Surrogate-model predictions

ruthenium diboride-structured OsB2 (210)–Ni (001) interface
functional: ML-estimated r2SCAN+rVV10
remark: this method has passed no lab check, and failed one on pairs that react
work of separation: 3.9 J m-2

bismite-structured Bi2O3 (−101)–W (110) interface
functional: ML-estimated r2SCAN+rVV10
remark: this method failed a lab check: a work of adhesion's change between two substrates
work of separation: 2.1 J m-2

Ti2GaC (0001) grown on Pd2Si (0001)
functional: ML-estimated r2SCAN+rVV10
work of separation: 4.2 J m-2

TiC (100) grown on cubic PbTiO3 (100)
functional: ML-estimated r2SCAN+rVV10
remark: this method failed a lab check: work of separation
work of separation: 1.4 J m-2

YB6 (110) grown on KZnF3 (110)
functional: ML-estimated r2SCAN+rVV10
remark: this method failed a lab check: work of separation
work of separation: 1.5 J m-2

Co2FeAl (111) grown on YTaO4 (010)
functional: ML-estimated r2SCAN+rVV10
remark: this method failed a lab check: work of separation
work of separation: 1.4 J m-2

FePt (100) grown on TiRe (110)
functional: ML-estimated r2SCAN+rVV10
work of separation: 4.7 J m-2

LaSb (100) grown on Mo3Al2C (100)
functional: ML-estimated r2SCAN+rVV10
work of separation: 2.3 J m-2

C2/m MgV2O6(001) on P42/mnm ZnF2(110)
functional: ML-estimated r2SCAN+rVV10
work of separation: 0.5 J m-2

V (100) grown on TaB2 (0001)
functional: ML-estimated r2SCAN+rVV10
work of separation: 6 J m-2

Ag (110) grown on Nb2C (011)
functional: ML-estimated r2SCAN+rVV10
work of separation: 2.4 J m-2

Ti5Si3 (0001) grown on Y2C (0001)
functional: ML-estimated r2SCAN+rVV10
work of separation: 2.7 J m-2

Ni (100) grown on FeS2 (100)
functional: ML-estimated r2SCAN+rVV10
remark: this method failed a lab check: work of separation
work of separation: 2.8 J m-2

Fm-3m Cu(100) on P63/mmc Ru(10-11)
functional: ML-estimated r2SCAN+rVV10
work of separation: 4.2 J m-2

Ti2AlC (0001) grown on TiRu (100)
functional: ML-estimated r2SCAN+rVV10
work of separation: 5.1 J m-2

SrMg2As2 (0001) grown on LaCuO2 (11-20)
functional: ML-estimated r2SCAN+rVV10
work of separation: 0.9 J m-2